Within ML-r²SCAN, Mn₄MgP₈ [F-43m] is found to have an absorptive part ε_2 of the complex permittivity for 633 nm light of 12.9. Within ML-r²SCAN, the (010) surface of P2As2TeSc [Imm2] is found to have a tensile surface stress τ averaged over in-plane directions of 0.62 N/m. Within ML-r²SCAN, Zr2GeSi [P21/m] is found to have a C_abs/V of a small sphere in water (400–700 nm) of 14.3 μm²/μm³. Sn₄NiZr₄ [I4/m] was studied in ML-r²SCAN, where its shear wave velocity equals 2.45 km s⁻¹. Within ML-r²SCAN, BaTb2PdO5 [P4/mbm] is found to have an energy spacing of the two uppermost valence bands of 0.002 eV. Within ML-r²SCAN, SnPt₂Ir [P6₃/mmc] is found to have a reflectance at a wavelength of 633 nm of 57.8 %. Within ML-r²SCAN, PbPd₉Sc₂ [P4/mmm] is found to have an E_form (SOC) of -0.66 eV per atom. Within ML-r²SCAN, Sr2Au3ZnIn4 [F-43m] is found to have a smallest principal value of unscreened ħω_p of 4.65 eV.